Rough figures, taken from calculations and perturbed at random

With approximate HSE06, we obtain for a complex of carbon at an oxygen site and sulfur substituting for oxygen in monoclinic HfO2 (remark: a level of C_O–S_O may be missing) a thermodynamic 0/-2 level above the valence band of 3.77 eV.